Estimates from a network trained on simulations for materials that may not exist

[ML-DFT (r2SCAN)] a-Ta-Li (40 at.% Li, balance Ta) (remark: a learned potential made the glass): formation energy = 0.31 eV/atom
[ML-r2SCAN+rVV10] non-crystalline Ge0.39Te0.3S0.16Se0.15 (remark: a learned potential made the glass): formation energy = -0.07 eV/atom
[ML-r2SCAN+rVV10] non-crystalline lanthanum boron aluminum oxynitride (La0.46B0.42Al0.12O1.186N0.209) (remark: a learned potential made the glass): formation energy = -2.99 eV/atom
[ML-r2SCAN+rVV10] non-crystalline S0.47Sb0.27Ge0.26 (remark: a learned potential made the glass): formation energy = -0.14 eV/atom
[ML-r2SCAN+rVV10] non-crystalline P0.73Zn0.14Si0.13O2.23 (remark: a learned potential made the glass): formation energy = -2.33 eV/atom
[ML-r2SCAN+rVV10] amorphous Al42B38Si20 oxide (remark: a learned potential made the glass): formation energy = -2.87 eV/atom
[ML-r2SCAN+rVV10] non-crystalline Te0.63Ge0.19Se0.1Si0.08 (remark: a learned potential made the glass): formation energy = 0.01 eV/atom
[ML-r2SCAN+rVV10] non-crystalline Ta0.55Ti0.25Te0.2O2.27 (remark: a learned potential made the glass): formation energy = -2.73 eV/atom